Estimates from a network trained on simulations for real and hypothetical materials:

formula & space group & functional & remark & result \\
\hline
non-crystalline Ge$_{38}$Sb$_6$Ga$_{56}$ & - & ML-r²SCAN+D3 & a learned potential made the glass & formation energy -0.29 eV/atom \\
Al1 H4 K1 & I4$_1$/a, #88 & ML-r2SCAN & - & electronic permittivity 2.67 \\